Surrogate-model predictions

ML-predicted r2SCAN+rVV10 run on tetragonal HfH2(101) on a tetragonal TlInTe2(211) substrate (remark: this method failed a lab check: work of separation) finished: work of separation = 0.99 J/m2
ML-predicted r2SCAN+rVV10 run on Re(0001) on Si-ended W5Si3(110) (W5Si3 structure) (remark: this method has passed no lab check, and failed one on pairs that react) finished: work of separation = 4.28 J/m2
ML-predicted r2SCAN+rVV10 run on cubic ZrRu(111) on a trigonal InSiTe3(0001) substrate (remark: this method failed a lab check: work of separation) finished: work of separation = 2.53 J/m2
ML-predicted r2SCAN+rVV10 run on cubic Co2MnSi(111) on a trigonal La2O3(0001) substrate (remark: this method failed a lab check: work of separation) finished: work of separation = 2.22 J/m2
ML-predicted r2SCAN+rVV10 run on cubic ScSb(100) on a fcc Al(110) substrate finished: work of separation = 1.09 J/m2
ML-predicted r2SCAN+rVV10 run on tetragonal TiAl3(101) on a tetragonal Nb5Se4(110) substrate finished: work of separation = 1.86 J/m2
ML-predicted r2SCAN+rVV10 run on B27-TiB(001) on a cubic InP(100) substrate (remark: this method failed a lab check: work of separation) finished: work of separation = 3.15 J/m2
ML-predicted r2SCAN+rVV10 run on Td-WTe2(001) on a cubic SrS(100) substrate (remark: this method failed a lab check: work of separation) finished: work of separation = 0.37 J/m2
ML-predicted r2SCAN+rVV10 run on cubic NdB6(111) on a γ-Li3PO4(100) substrate (remark: this method failed a lab check: work of separation) finished: work of separation = 0.74 J/m2
ML-predicted r2SCAN+rVV10 run on hexagonal Ti5Si3(10-10) on a B2 TiTc(110) substrate finished: work of separation = 5.17 J/m2
ML-predicted r2SCAN+rVV10 run on orthorhombic ScAlO3(001) on a tetragonal SrO2(001) substrate finished: work of separation = 0.94 J/m2
ML-predicted r2SCAN+rVV10 run on Ca(001) on V-ended SrVO3(001) (cubic perovskite structure) (remark: this method has passed no lab check, and failed one on pairs that react) finished: work of separation = 2.35 J/m2